These calculated values have been blurred a little, so none is exact.

For a Σ11(113) grain boundary in Rh with P for its roomy atom, we find the approximate LDA (VASP, on a learned potential's structure, mesh ang: 32) segregation energy per defect to be about -0.9 eV.
The short answer is that the approximate HSE06 (3-/2-) CTL below the CBM for a vacancy–fluorine defect pair (V_Si–F_O) in α-quartz silica (P3_221, No. 154) (remark: F_O–v_Si(-3) may not be converged) is about 2.65 eV.
The GB segregation free energy that approximate r2SCAN assigns to Co alloyed with Bi (T = 850 K) is -1.34 eV.
The approximate r2SCAN segregation energy per defect for a Σ27(115) grain boundary in Co with B for its tight atom is -1.2 eV.
Turning to a beryllium–beryllium defect pair (Be_Al–Be_Al) in wurtzite aluminum nitride (P6_3mc, No. 186) (remark: the host may rearrange around Be_Al–Be_Al(+1)), the approximate r2SCAN metastable (0/+) CTL above the VBM amounts to about -0.1 eV.
With exchange and correlation described by approximate HSE06 + spin-orbit coupling, the E_seg relative to the bulk for Ga for Si in plane 2 (site 1, with 2 Ge and 2 Si as neighbours) at a contact of amorphous Ti0.33(Si,Ge)0.67 on Si0.5Ge0.5, sample 2 is 0.03 eV.
Entry for Hf migration by the vacancy mechanism in GaP (F-43m, zinc-blende, on Ga's site, paired with a vacancy of Ga, charge -2): approximate r2SCAN maximum saddle-point energy of jumps in which the solute moves = 0.04 eV.
Approximate r2SCAN puts the association energy (> 0 is attractive) for Si_Hf (q = 0) + N_i (q = +1) → (Si_Hf–N_i) (q = +1) for a nitrogen–silicon defect pair (N_i–Si_Hf) in monoclinic hafnia (remark: N_i can rearrange into a lower defect) at about 1.3 eV.
